Values estimated by a neural network

Formula & Symmetry & Functional & Vibrational free energy (200 K) [meV/atom] \\
\hline
Zn$_2$CN$_3$ & P-1, triclinic & ML-DFT-r2SCAN & 81.7 \\
IrInBr$_6$ & C2, monoclinic & ML-r2SCAN+rVV10 & -9.4 \\
NdKO$_2$ & R-3m, rhombohedral & ML-DFT-r2SCAN & 26.7 \\
Mo$_2$Cu$_2$SrBa$_3$O$_{12}$ & C2/c, monoclinic & ML-r2SCAN+U & 41.0 \\
Cd3TeS2 & Fdd2 & ML-r2SCAN+rVV10 & -6.5 \\
C15H11Br2MnN3 & C2/c & ML-r2SCAN+rVV10 & 187.9 \\
MgAl4O7 & C2/c & ML-DFT-r2SCAN & 83.7 \\
Ba2YPuO6 & I4/m & ML-DFT-r2SCAN & 29.3 \\
La4Zr3O12 & R-3 & ML-DFT-r2SCAN & 43.7 \\
Ta$_3$Te$_2$ & I4/mmm, tetragonal & ML-r2SCAN+rVV10 & -5.0 \\
LaLiS$_2$ & R-3m, rhombohedral & ML-DFT-r2SCAN & 10.1 \\
TiPr$_4$As$_5$ & I4/mmm, tetragonal & ML-DFT-r2SCAN & -2.2 \\